Within ML-r²SCAN, the (010) surface of In2AlN3 (Imm2) (from the bulk band edges) is found to have an ionization potential of 5.5 eV.
Within ML-HSE06, the (010) surface of AsPS5 (P212121) (from the bulk band edges) is found to have an ionization potential of 6.8 eV.
A (1 1 4)-oriented surface of PdNaK2F6 (I4/mmm) (from the bulk band edges) was studied in ML-r²SCAN+U, where its ionization potential equals 6.4 eV.
The (001) surface of Li2SO4 (Cmcm) (from the bulk band edges) was studied in ML-HSE06, where its ionization potential equals 8.1 eV.
A (1 1 -1)-oriented surface of W2ErRbO8 (C2/c) (from the bulk band edges) was studied in ML-r²SCAN (remark: 4f levels left out), where its ionization potential equals 7.3 eV.
A (1 1 0)-oriented surface of Ru2Ba3O7 (Cmc21) (from the bulk band edges) was studied in ML-r²SCAN, where its ionization potential equals 3.4 eV.
Within ML-r²SCAN, the (100) surface of K3Mg2Cd2BAs10 (P21) (from the bulk band edges) is found to have an ionization potential of 3.6 eV.
Within ML-HSE06, the (20-1) surface of Mg5Se3S2 (C2/m) (from the bulk band edges) is found to have an ionization potential of 5.7 eV.
Within ML-r²SCAN, a (0 1 -1)-oriented surface of Ba2UO10V2 (P-1) (from the bulk band edges) is found to have an ionization potential of 7.2 eV.
A (01-15)-oriented surface of Mg3Se4 (P-3m1) (from the bulk band edges) was studied in ML-r²SCAN+rVV10, where its ionization potential equals 5.4 eV.
A (0 1 4)-oriented surface of C4H7ON (P-1) (from the bulk band edges) was studied in ML-HSE06, where its ionization potential equals 6.7 eV.
Within ML-r²SCAN, a (1 1 0)-oriented surface of NbGaBa2O6 (C2/m) (from the bulk band edges) is found to have an ionization potential of 5.0 eV.